## Al2Ir3Pd2B4 [Fmmm]
ML-r2SCAN results
plasma frequency ωp: 3.6 eV

## SrPt2CuMg [I-4m2]
ML-r2SCAN results
plasma frequency ωp: 4.7 eV

## CaLaScGeSe4 [P3m1, No. 156]
ML-HSE06 results
predicted band-gap energy: 0.9 eV

## interface between W (110) and NbB (010) (CrB structure)
ML-r²SCAN+rVV10 results
remark: this method failed a lab check
interfacial work of separation: 5.1 J/m2

## CaF2 (110)/PrOI (001) stack
ML-r²SCAN+rVV10 results
remark: this method failed a lab check
interfacial work of separation: 0.2 J/m2

## Rb2LiVBr6 [C2/m]
ML-r²SCAN+U+rVV10 results
remark: without LO-TO splitting
ω_max(Γ): 295 cm⁻¹

## RaNi2(AsO4)2 [R-3]
ML-r²SCAN+U and HSE06 results
ε_inf: 3.3

## BiCu2InSe4 [I-42m, No. 121]
ML-HSE06 results
predicted band-gap energy: 0.9 eV

## TbMg (110)/Y3Ge4 (001) stack
ML-r²SCAN+rVV10 results
remark: this method failed a lab check
interfacial work of separation: 2.2 J/m2

## Sc2Zr2O [Fd-3m, No. 227], (111) facet
ML-r2SCAN results
electron work function: 3.8 eV

## Y3BiPt4O14 [R-3m, No. 166]
ML-PBEsol+U results
ε_inf: 7.5

## CaHfO3/AgSbO3 heterojunction, (001) orientation, at the in-plane lattice constant of K0.5Ag0.5NbO3
an ML model of a dielectric-dependent hybrid + SOC results
remark: this method failed a lab check
electron barrier from CaHfO3 into AgSbO3: -4.0 eV

## YV4Ni8Bi3O24 [P1, No. 1], (011) facet, from the bulk band edges
ML-r2SCAN results
ionization energy: 6.2 eV

## Cs2SrCaAs2 [P-4m2, No. 115]
ML-r²SCAN+rVV10 results
me*: 0.3 m0

## amorphous 58.5TiO2–17Nb2O5–24.6GeO2 (mol%)
ML-r²SCAN+rVV10 results
remark: a learned potential made the glass
Young's modulus of elasticity: 88 GPa

## LuTaO4 [C2/c, No. 15], Ta_{i}
ML-HSE06 results
remark: further charges may be stable
(1+/0) CTL above the VBM: 4.5 eV

## Tl2Ga3PdF16 [I4/mmm, No. 139]
ML-r2SCAN results
heat of formation: -2.4 eV/atom

## CsPbCuS2 [P2/c, No. 13], Fe_{Cu}
ML-HSE06 results
remark: further charges may be stable
(1+/0) CTL above the VBM: 1.2 eV

## amorphous 70.1ZnO–14.9Ga2O3–14.9SnO2 (mol%)
ML-r2SCAN results
remark: a learned potential made the glass
DC dielectric constant: 13

## Rb2Mg(SO4)2·6H2O [P2_1/c, No. 14]
ML-r2SCAN results
me*: 0.5 m0

## Zr3PbO8 [Pc, No. 7]
ML-G0W0 with spin-orbit coupling results
predicted band-gap energy: 3.6 eV

## AgCoPtO4 [Imma], (110) surface, from the bulk band edges
ML-HSE06 results
ionization energy: 6.1 eV

## YTh4N5 [R-3m, No. 166], (10-17) facet
ML-r2SCAN results
electron work function: 2.5 eV

## Hf5As4 [Pmn2_1, No. 31]
ML-PBEsol + SOC results
intrinsic resistivity at 300 K: 97 uOhm cm